ML estimates for possibly hypothetical materials (not calculations).

Within ML-r2SCAN+rVV10, CaSn2H6 (space group R-3m) is found to have a mean electron effective mass of 0.38 m_e.

Within ML-HSE, the zinc iron gallium oxide ZnFeGaO4 (space group Pnma) is found to have a predicted band gap of 3.29 eV.

Dy3BiSe2 (space group C2/c) was studied in ML-r2SCAN+rVV10, where its shear modulus equals 41.9 GPa.

Within ML-r2SCAN with HSE06's shift, melt-quenched amorphous GeSeS (atomic ratio Ge:Se:S = 32:42:26) (remark: a learned potential made the glass; this method failed a lab check) is found to have a predicted Tauc gap of 1.77 eV.

La12MgAg5 (space group Immm) was studied in ML-r²SCAN, where its plasma frequency equals 1.80 eV.

Within ML-r2SCAN, quasi-harmonic to first order, MgPrGaS4 (space group I-4) is found to have a mean linear thermal expansion at 300 K by r2SCAN of 9.9 10⁻⁶/K.

a scandium arsenide/zinc telluride (001) stack was studied in ML-r²SCAN, where its interface energy equals 0.49 J/m².

a two-layer PtSnSe slab was studied in ML-r2SCAN+rVV10 (remark: this method failed a lab check), where its work of separation equals 0.439 J/m².

Within ML-r2SCAN+rVV10, the cubic holmium monosulfide (100)/orthorhombic titanium digermanide (010) interface (remark: this method failed a lab check) is found to have a work of separation of 1.57 J/m².

P63/mmc AgCoO2(10-10) on P63/mmc BaAgP(10-10) was studied in ML-r2SCAN+rVV10 with HSE06 band edges, where its valence offset (film less substrate) equals -1.98 eV.

Within ML-r2SCAN+rVV10, HoBiP2Se6S2 (space group Cmm2) is found to have a hole mass of 1.55 m_e.

Within ML-r2SCAN+rVV10, thallium(0001) on molybdenum monocarbide (10−11) (tungsten carbide type) (remark: this method failed a lab check) is found to have a work of separation of 1.66 J/m².